A machine-learned model estimated all of the following values to approximate the stated functional; they are not calculations or measurements. Some random noise has been added.

Result for Al substituting for Si placed at the SiO1.22N0.52-on-silicon(100) interface (remark: an idealized interface; a learned potential made the glass), ML-estimated DFT-r2SCAN level, minimum segregation energy (interface minus semiconductor interior, at the most favourable site): about -0.8 eV.
[ML-estimated DFT-HSE06] The Eb for neutral pair from neutral constituents (isolated defects minus complex) for the complex formed by germanium-site lanthanum and germanium-site vanadium in zinc-blende Si0.5Ge0.5 (an ordered alloy) is 2.21 eV.
Evaluating the sequential binding energy (energy with which the preformed neutral cluster holds one further neutral interstitial) for a single Sb4V defect in silicon (Si) with a single Au interstitial attached with ML-estimated DFT-HSE06 gives about 2.6 eV.
Result for the Vac_Si–N_Si complex in zinc blende SiGe (F-43m, an ordered alloy), ML-estimated DFT-HSE06 level, binding energy (positive if they attract) (between neutral defects): 1.14 eV.
The ML-estimated DFT-HSE06 data give the pair binding energy (> 0 is attractive) for neutral pair from neutral constituents for a fluorine–palladium defect pair (F(Ge)–Pdᵢ) in zinc-blende Si₀.₅Ge₀.₅ (ordered mixed crystal) as about 2.5 eV.
What does ML-estimated DFT-HSE06 give for the binding energy E_b (energy released on pairing) for neutral pair from neutral constituents of interstitial tantalum paired with interstitial nitrogen in diamond-cubic germanium (Fd-3m, no. 227)? about 2.6 eV.
Within the ML-estimated DFT-r2SCAN approximation, the impurity-modified work of separation for iridium oxide (100) covered first with C at an areal density of 4.2 nm^-2 and then with silver(111) (remark: not checked against measurements) takes the value about 0.8 J/m².
Based on ML-estimated DFT-HSE06, the association energy for neutral pair from neutral constituents (positive means attraction) for a S_Si-Co_Si pair in elemental silicon-I is estimated at about 2.55 eV.
